Machine-learning estimates, not calculations

GaAs, interstitial Co atom adjacent to a Si substitutional on Ga by ML-estimated DFT-HSE06 => E_bind (isolated defects minus complex) for (Si(Ga)–Coᵢ)⁰ formed from Si(Ga)¹⁺ + Coᵢ¹⁺ + 2 e⁻ -0.2 eV
MgO, Li substitutional on Mg adjacent to a Cl substitutional on O by ML-DFT-HSE06 => E_bind (isolated defects minus complex) for (Cl(O)–Li(Mg))⁰ formed from Cl(O)¹⁺ + Li(Mg)¹⁻ 1 eV
4H-SiC, interstitial Cu atom adjacent to a Mg substitutional on Si by ML-predicted DFT-HSE06 => E_bind (isolated defects minus complex) for (Mg(Si)–Cuᵢ)¹⁻ formed from Mg(Si)²⁻ + Cuᵢ¹⁺ 1.7 eV
GaN, interstitial F atom adjacent to a Ba substitutional on Ga by ML-DFT-HSE06 => E_bind (isolated defects minus complex) for (Ba(Ga)–Fᵢ)²⁺ formed from Ba(Ga)¹⁺ + Fᵢ¹⁺ 0.83 eV
Si, interstitial Fe atom adjacent to an interstitial Co atom by ML-DFT-HSE06 => E_bind (isolated defects minus complex) for neutral pair from neutral constituents 0.34 eV
sapphire (Al₂O₃), O vacancy adjacent to a Fe substitutional on Al by ML-DFT-HSE06 => E_bind (isolated defects minus complex) for (Fe(Al)–V(O))¹⁻ formed from Fe(Al)¹⁻ + V(O)⁰ 1.17 eV
α-quartz SiO₂, interstitial Li atom adjacent to an As substitutional on Si by ML-predicted DFT-HSE06 => E_bind (isolated defects minus complex) for (As(Si)–Liᵢ)²⁺ formed from As(Si)¹⁺ + Liᵢ¹⁺ -1.31 eV
zinc-blende InP (F-43m), Ga on P's site next to interstitial Co by ML-estimated DFT-HSE06 (remark: shallow levels aren't counted) => charge-state transition level (2+/1+) under the CBM 1.2 eV
hexagonal La2O3 (P-3m1), C on O's site next to In on La's site by surrogate DFT-HSE06 (remark: shallow levels aren't counted) => charge-state transition level (0/1-) referenced to the VBM 3.22 eV
garnet Al₅Y₃O₁₂, Gaᵢ migration, charge state +1 by surrogate DFT-r2SCAN => migration barrier 0.73 eV
monoclinic HfO₂ (P2₁/c), interstitial Fe atom adjacent to a Fe substitutional on Hf by ML-estimated DFT-HSE06 => E_bind (isolated defects minus complex) for EF at midgap 1.15 eV
ordered Hf₀.₅Zr₀.₅O₂ (Pc), Hf self-interstitial adjacent to a Sc substitutional on Zr, chemically ordered alloy by ML-estimated DFT-HSE06 => E_bind (isolated defects minus complex) for (Sc(Zr)–Hfᵢ)²⁻ formed from Sc(Zr)¹⁻ + Hfᵢ¹⁻ 0.21 eV
rutile GeO2 (P42/mnm), Fe on Ge's site next to S on O's site by ML-DFT-HSE06 => E_bind (isolated defects minus complex) for neutral pair from neutral constituents 0.7 eV
monoclinic ZrO₂, Si substitutional on Zr adjacent to O on the Zr site by ML-DFT-HSE06 => E_bind (isolated defects minus complex) for (O(Zr)–Si(Zr))¹⁻ formed from O(Zr)¹⁻ + Si(Zr)⁰ 0.87 eV
bixbyite In₂O₃, O self-interstitial adjacent to an interstitial Ni atom by ML-estimated DFT-HSE06 (remark: shallow levels aren't counted) => charge-state transition level (2+/0) referenced to the VBM 1.61 eV
Pt, Pt-vacancy-assisted migration of Pt-site Ge by ML-estimated DFT-r2SCAN => migration barrier 0.96 eV
diamond (C), interstitial Cu atom adjacent to a substitutional Te atom by ML-predicted DFT-HSE06 => E_bind (isolated defects minus complex) for (Te(C)–Cuᵢ)³⁺ formed from Te(C)²⁺ + Cuᵢ¹⁺ -2.01 eV
ZnO, interstitial Li atom adjacent to a Si substitutional on Zn by surrogate DFT-HSE06 => E_bind (isolated defects minus complex) for neutral pair from neutral constituents -1.03 eV
GaP, Re substitutional on Ga adjacent to a N substitutional on P by ML-predicted DFT-HSE06 (remark: shallow levels aren't counted) => charge-state transition level (0/1-) referenced to the VBM 1.81 eV
zinc-blende Si₀.₅Ge₀.₅ (F4̄3m), Ga substitutional on Si adjacent to an Au substitutional on Ge, chemically ordered alloy by surrogate DFT-HSE06 => E_bind (isolated defects minus complex) for (Au(Ge)–Ga(Si))⁰ formed from Au(Ge)¹⁺ + Ga(Si)¹⁻ 0.74 eV
h-BN (P63/mmc), Si on B's site next to Zr on B's site by ML-predicted DFT-HSE06 => E_bind (isolated defects minus complex) for neutral pair from neutral constituents 1.61 eV
rhombohedral AlLaO₃ (R3̄c), S substitutional on O adjacent to a Be substitutional on La by surrogate DFT-HSE06 (remark: shallow levels aren't counted) => charge-state transition level (1-/3-) referenced to the VBM 5.27 eV
β-Ga2O3 (C2/m), C on O's site next to Ge on Ga's site by ML-estimated DFT-HSE06 => E_bind (isolated defects minus complex) for (C(O)–Ge(Ga))¹⁺ formed from C(O)⁰ + Ge(Ga)¹⁺ 0.35 eV
ZnTe, Crᵢ migration, charge state +3 by ML-predicted DFT-r2SCAN => migration barrier 0.93 eV
ZnGaInO₄ (P2/m), Sn substitutional on Zn adjacent to a Sn substitutional on Ga, chemically ordered alloy by estimated DFT-HSE06 (remark: shallow levels aren't counted) => charge-state transition level (3+/2+) referenced to the VBM 2.7 eV
rutile TiO₂, W substitutional on Ti adjacent to a F substitutional on O by surrogate DFT-HSE06 (remark: shallow levels aren't counted) => charge-state transition level (1+/0) under the CBM 0.26 eV
cuprite Cu₂O, interstitial vanadium atom adjacent to a Ge substitutional on Cu by estimated DFT-HSE06 => E_bind (isolated defects minus complex) for (Ge(Cu)–vanadiumᵢ)⁰ formed from Ge(Cu)⁰ + vanadiumᵢ⁰ 1.37 eV
rutile SnO₂, Kᵢ migration, charge state +1 by ML-DFT-r2SCAN => migration barrier 0.37 eV
ZnSe, Asᵢ migration, charge state -1 by surrogate DFT-r2SCAN => migration barrier 0.7 eV
Si₂N₂O (Cmc2₁), Se substitutional on N adjacent to an As substitutional on Si by ML-DFT-HSE06 => E_bind (isolated defects minus complex) for (As(Si)–Se(N))²⁺ formed from As(Si)¹⁺ + Se(N)¹⁺ -0.9 eV
tetragonal SrTiO3 (I4/mcm), La on Sr's site next to N on O's site by ML-predicted DFT-HSE06 (remark: shallow levels aren't counted) => charge-state transition level (5+/4+) referenced to the VBM 1.38 eV
beta-Si3N4 (P63/m), O on N's site next to interstitial Fe by ML-DFT-HSE06 (remark: shallow levels aren't counted) => charge-state transition level (1+/0) referenced to the VBM 3.29 eV